A fitted model's guesses for real and hypothetical materials (not simulated directly)

PdMgSeO6 (P312); ML-r2SCAN; modulus of rigidity (G): 81 GPa